Estimates, from a fitted model

For each compound: ML-estimated volume per atom [Å³]; ML-estimated formation enthalpy [eV/atom]
In₁.₃Cu₀.₇Se₂.₀₅ | 25.6 -0.55
NbAgH₃C₂N₃O₄ | 11.65 -0.90
KCoF₆ | 13.82 -1.95
As₄BiNaO₁₂ | 13.05 -1.48
Nd₃Sm₅O₁₂ | 15.32 -3.77
K₃CeP₂ | 31.6 -0.85
Ba₀.₅Zr₀.₃₃Sr₀.₅Ti₀.₆₇Se₃ | 25.9 -1.72
CuBi₆S₈I₄ | 27.9 -0.39
Ca6Sn3Te2O18 | 12.31 -2.47
KSiInS₄ | 25.9 -1.05
CsYO3 | 17.84 -2.48
Cd₃ClO₈Se₂Y | 15.60 -1.69
Ho₂GaCd [F4̄3m] | 24.1 -0.54
Bi₂Cu | 24.6 0.05
YbMo₆Se₈ | 20.6 -0.77
CdBPbO4 | 13.05 -1.76